compound  space group  theory  remark  result
bilayer SnSc2S4  -  ML-r2SCAN+rVV10  this method failed a lab check  work of separation 0.34 J/m²
orthorhombic SnSe2(110) slab  Fdd2  ML-r²SCAN  -  surface energy 0.2 J/m2
orthorhombic Fe5Ga3(131) slab  Cmmm  ML-r²SCAN  -  surface energy 1.6 J/m2
AlV2N3  R-3m  ML-r²SCAN  -  formation energy -1.3 eV/atom